crystal & method & remark & W$_{adh}$ (upper limit 2 × metal surface energy) [J m⁻²] \\
\hline
Ir(001) on top of LaGaO$_3$(100) & ML-r2SCAN+rVV10 & this method failed a lab check & 2.06 \\
Ni(001) on top of C54-structured TiSi$_2$(001) & ML-r2SCAN+rVV10 & this method failed a lab check & 4.89 \\
TiN(001) on top of TiSi-terminated Ti$_5$Si$_3$(10−11) & ML-r2SCAN+rVV10 & this method failed a lab check & 1.98 \\
Ta(110) on top of TiC(001) & ML-r2SCAN+rVV10 & this method failed a lab check & 4.02 \\
Cu(111) on top of BAs(110) & ML-r2SCAN+rVV10 & this method failed a lab check & 2.05 \\
Pt(001) on top of Ta-terminated Ta$_2$N(0001) & ML-r2SCAN+rVV10 & this method failed a lab check & 4.82 \\
Ru(0001) on top of WSi$_2$(110) & ML-r2SCAN+rVV10 & this method failed a lab check & 5.3 \\
Zn(0001) on top of Mg-terminated KMgF$_3$(001) & ML-r2SCAN+rVV10 & this method failed a lab check & 0.359 \\
Ce(111) on ZrO2(001) (tetragonal zirconia structure) & ML-r2SCAN+rVV10 & this method failed a lab check & 1.95 \\
Ni(001) on top of Sr$_2$TiO$_4$(001) & ML-r2SCAN+rVV10 & this method failed a lab check & 1.33 \\
Y(0001) on top of LaScO$_3$(001) & ML-r2SCAN+rVV10 & this method failed a lab check & 1.90 \\
Cu(111) on MoC(10−10) (tungsten carbide structure) & ML-r2SCAN+rVV10 & this method failed a lab check & 3.79 \\
Re(0001) on N-ended Ti3AlN(111) (antiperovskite structure) & ML-r2SCAN+rVV10 & this method failed a lab check & 4.38 \\
Sc(0001) on top of O-terminated PdCoO$_2$(0001) & ML-r2SCAN+rVV10 & this method failed a lab check & 2.90 \\
Sn(100) on top of VSi-terminated V$_3$Si(001) & ML-r2SCAN+rVV10 & this method failed a lab check & 1.17 \\
CuAu(101) on top of IrSi(010) & ML-r2SCAN+rVV10 & this method failed a lab check & 2.92 \\
Rh(111) on TaN-ended TaN(11−21) (ε-TaN structure) & ML-r2SCAN+rVV10 & this method failed a lab check & 3.93 \\
CuZn(110) on MoSi2(001) (molybdenum disilicide structure) & ML-r2SCAN+rVV10 & this method failed a lab check & 2.81 \\
Au(001) on top of TiC(110) & ML-r2SCAN+rVV10 & this method failed a lab check & 2.84 \\
Na(110) on top of Li$_2$O(111) & ML-r2SCAN+rVV10 & this method failed a lab check & 0.265 \\
Rh(001) on WSi2(101) (molybdenum disilicide structure) & ML-r2SCAN+rVV10 & this method failed a lab check & 5.2 \\
Co(0001) on top of polar orthorhombic hafnia-structured HfO$_2$(100) & ML-r2SCAN+rVV10 & this method failed a lab check & 1.44 \\
Ru(0001) on top of Ta-terminated Ta$_2$N(10−11) & ML-r2SCAN+rVV10 & this method failed a lab check & 5.3 \\
Ce(001) on top of SrO(001) & ML-r2SCAN+rVV10 & this method failed a lab check & 0.95 \\
Nb(110) on top of NbN(001) & ML-r2SCAN+rVV10 & this method failed a lab check & 3.13 \\
In(101) on Pt-ended PtCoO2(0001) (delafossite structure) & ML-r2SCAN+rVV10 & this method failed a lab check & 1.10 \\
Re(0001) on Nb-ended Nb2AlC(0001) (211 MAX structure) & ML-r2SCAN+rVV10 & this method failed a lab check & 5.6 \\
Sr(001) on Sn-ended Zr2SnC(0001) (211 MAX structure) & ML-r2SCAN+rVV10 & this method failed a lab check & 0.85 \\
Cu$_3$Au(111) on top of Hf-terminated SrHfO$_3$(010) & ML-r2SCAN+rVV10 & this method failed a lab check & 1.15 \\
Cu(001) on top of Ta$_2$Si(112) & ML-r2SCAN+rVV10 & this method failed a lab check & 3.68 \\
Re(0001) on top of RuO$_2$(100) & ML-r2SCAN+rVV10 & this method failed a lab check & 3.25 \\
Pd(111) on top of HfGeO$_4$(001) & ML-r2SCAN+rVV10 & this method failed a lab check & 1.08 \\